Crystal & Symmetry & System & Method & Remark & Result \\
\hline
Hf2PtN & Cmcm & - & ML-r2SCAN & - & resistivity at 300 K 32.0 μΩ cm \\
W on H-terminated diamond(111) & - & - & ML-r²SCAN with HSE06 band edges & this method failed a lab check & electron barrier 4.64 eV \\
Ag$_3$Al$_4$NaS$_8$ & R$\bar{3}$m & - & ML-HSE06 & - & estimated band gap 2.32 eV \\
CuF$_{11}$Pd$_3$Sb & Imm2 & - & ML-HSE06 & - & electronic permittivity 2.88 \\
Cu$_3$Pd$_2$Y & P6/mmm & - & ML-r2SCAN & - & estimated band gap 0.00 eV \\
Ni2GaAlS5 & Pmma & - & ML-r2SCAN & - & bulk modulus 61 GPa \\
LiAlP2Pd6 & P-31c & - & ML-r²SCAN+rVV10, quasi-harmonic to first order & - & mean linear thermal expansion at 300 K by r2SCAN 14.0 10⁻⁶/K \\
Ag$_2$GeHgS$_4$ & Pc & Hg-on-Ag antisite defect (Hg$_{Ag}$) & ML-r²SCAN with HSE06 band edges & further charges may be stable & transition level above valence band (+1/0) 1.54 eV \\
Al$_4$GaPd & Cmc2$_1$ & - & ML-r2SCAN & - & plasma frequency 5.15 eV \\
GeMg$_7$S$_5$ & Cmcm & neutral S vacancy (V$_{S}$), S-rich & ML-r2SCAN & - & formation energy 4.54 eV \\
B$_2$HfO$_5$ & Cmcm & O vacancy (V$_{O}$), in the growth that favours it most & ML-r²SCAN with HSE06 band edges & further charges may be stable & formation energy with Fermi level in mid gap 1.22 eV \\
C$_2$HfZr$_3$(100) & Fmmm & - & ML-r2SCAN & - & adsorption energy of CO by r2SCAN -3.88 eV \\